V2Fe3 in Cmcm, (170) surface / ML-r2SCAN / workfunction 4.37 eV